Estimated by a model fitted to DFT

formula; case; functional; remark; ε(+1/-1) above the valence band maximum [eV]
baddeleyite-type HfO2; complex of an In_Hf substitution and Te in place of one O atom; ML-predicted HSE06; shallow levels aren't counted; 2.25